None of the values below was calculated or measured; each is a machine-learned estimate of what the named method would yield. Some random noise has been added.

This section concerns Ti at an interstitial site at the Ge(001) face beneath a layer of alpha-FeSi2 (remark: an idealized interface), whose bulk-to-interface transfer energy (dopant energy at the best interface site minus that in the semiconductor) in surrogate r2SCAN is about -2.8 eV.
With surrogate HSE06, the pair dissociation energy (energy needed to split the neutral pair into isolated neutral defects) for vanadium at an interstitial site adjacent to an extra Ni atom between lattice sites in BN (F-43m) is 3.4 eV.
The short answer is that the surrogate HSE06 total complex binding energy (summed formation energies of the neutral constituents minus that of the neutral cluster) for a complex of one vacancy and three Sb on adjoining lattice sites in Ge is 4.3 eV.
The best-site segregation energy obtained with surrogate r2SCAN for a single Zr interstitial at the plane of contact between Al and SiGe(110) (remark: an idealized interface) is -1.87 eV.
Density functional theory with surrogate r2SCAN+rVV10 puts the film-substrate work of separation (including relaxation, with the impurity remaining on the surface where it is more stable) for Re(0001)/monoclinic tungsten trioxide-type WO3(010) with a sheet density of 7.2e14 S atoms per cm² between film and substrate (remark: this method failed a lab check: a work of adhesion's change between two substrates) at about 0.28 J/m².
As for the Cl_i defect and B on the Ge sublattice side by side in germanium, the pair binding strength (energy by which the neutral pair lies below its separate neutral constituents) with surrogate HSE06 comes out at 0.6 eV.
As for the N-on-Si substitution at the interface of amorphous La2O3 on Si(001) (remark: an idealized interface; a learned potential made the glass), the solute segregation energy (energy with the dopant at its preferred interface site less that with it in the semiconductor) with surrogate r2SCAN comes out at -1.2 eV.
